Mg3Si2P6C4I6 (R-3m), temperature: 300
functional: ML-r2SCAN+rVV10
average lattice thermal conductivity κL at 300 K without isotope scattering (Boltzmann transport equation, r2SCAN): 5.9 W/(m K)

OS (P1), 300 K
functional: ML-r2SCAN+rVV10
isotope-pure lattice thermal conductivity (LTC): 2.07 W/(m K)

OsCs3F7 (P4/mbm), 300 K
functional: ML-DFT-r2SCAN
isotope-pure lattice thermal conductivity (LTC): 0.62 W/(m K)

IrSnAgS4 (P4122), temperature: 300
functional: ML-r2SCAN+rVV10
average lattice thermal conductivity κL at 300 K without isotope scattering (Boltzmann transport equation, r2SCAN): 3.7 W/(m K)

BAl4As5 (P3m1), temperature: 300
functional: ML-DFT-r2SCAN
average lattice thermal conductivity κL at 300 K without isotope scattering (Boltzmann transport equation, r2SCAN): 55 W/(m K)

Li2SiHgTe2P2S5 (C2), at 300 K
functional: ML-DFT-r2SCAN
isotope-pure lattice thermal conductivity (LTC): 0.77 W/(m K)

ZnHfSiO5 (Cc), at 300 K
functional: ML-DFT-r2SCAN
isotope-pure lattice thermal conductivity (LTC): 3.3 W/(m K)

BaGe2O2N2 (Pbcn), 300 K
functional: ML-DFT-r2SCAN
isotope-pure lattice thermal conductivity (LTC): 4.8 W/(m K)

Zn2SeO (P-4m2)
functional: ML-DFT-r2SCAN
average lattice thermal conductivity κL at 300 K without isotope scattering (Boltzmann transport equation, r2SCAN): 13.7 W/(m K)

NbCuSnRuO7 (Cmmm), at 300 K
functional: ML-DFT-r2SCAN
isotope-pure lattice thermal conductivity (LTC): 6.0 W/(m K)

Ir5Ta4Sb5 (I-4), temperature: 300
functional: ML-DFT-r2SCAN
average lattice thermal conductivity κL at 300 K without isotope scattering (Boltzmann transport equation, r2SCAN): 14.0 W/(m K)

AlGaZnO4 (I-4), 300 K
functional: ML-DFT-r2SCAN
isotope-pure lattice thermal conductivity (LTC): 20.8 W/(m K)